# Neural-network predictions for possibly hypothetical materials (not simulated directly)

When FrCs3Ag4Cl8 in F-43m is calculated with ML-r2SCAN+rVV10, the modulus of elasticity in shear is 5.7 GPa.